Surrogate-model predictions

## Bi(0001) on top of PtCoO2(11−20)
estimated r²SCAN+rVV10 results
remark: this method has passed no lab check, and failed one on pairs that react
work of separation: 1.2 J m⁻²